Properties predicted by machine learning for materials that may not exist (not first-principles results).

[ML-r2SCAN+rVV10 with HSE06 band edges] ML h-BN in contact with RuAl (110) (remark: this method failed a lab check): ΦBn = 3.05 eV
[an ML model of a learned potential] amorphous Al57Se32Y11 oxide: volumetric mass density = 3.54 g/cm³
[ML-r2SCAN+rVV10] amorphous Ta52Zr27Al14Y7 oxynitride with 43% N (remark: a learned potential made the glass): elastic modulus (E) = 142 GPa
[ML-r2SCAN] Cu1 F1 Na1 O4 Se1 [C2/c]: mh* = 10.3 m_0